Calculated results with some random noise added

At the approximate r2SCAN level, interstitial W atoms in the +6 charge state in bixbyite In2O3 (remark: r2SCAN's barrier changed by -1.14 eV from the smaller supercell to the larger, so it may not be converged in the cell's size; In r2SCAN a form with the displaced host atom further from the guest, or the host further rearranged, lies up to 1.2 eV below the lowest compact form) shows a migration barrier (in all three dimensions) of 2.03 eV.
At the approximate r2SCAN level, vacancy-assisted C on N sites (with V_N), q = 0 in AlN (wurtzite) shows a migration barrier (within the (0 0 1) plane) of 5.53 eV.
At the approximate HSE06 level, C on Si's site next to interstitial Li in α-quartz SiO2 (remark: C_Si–Li_i can rearrange into a lower defect; the host may rearrange around Li_i(-1)) shows a complex binding energy for total charge -1 of 1.42 eV.
At the approximate r2SCAN level, interstitial Mg atoms in charge state +2 in bulk 2H-MoS2 shows a long-range migration barrier (within the (0 0 1) plane) of 1.36 eV.
At the approximate HSE06 level, a single Zr atom replacing Ga next to Li on the Ga sublattice in β-Ga2O3 shows an association energy for Li_Ga(+1) + Zr_Ga(+1) → Li_Ga–Zr_Ga(+2) of -0.24 eV.
According to approximate HSE06, the N monovacancy as a nearest neighbour of the Sc-on-Ga substitution in wurtzite GaN has a reaction energy gain for Sc_Ga(0) + v_N(0) → Sc_Ga–v_N(0) of 0.79 eV.
At the approximate HSE06 level, phosphorus substituting for silicon beside boron in place of one silicon atom in hafnon (HfSiO4) shows a binding energy (positive if they attract) (Fermi level at the valence band's top) of -0.06 eV.
At the approximate HSE06 level, the nearest-neighbour pair of an extra H atom between lattice sites and the V_Si defect in 4H-SiC (remark: v_Si–H_i can rearrange into a lower defect) shows a -1/-2 ionization level above the VBM of 2.2 eV.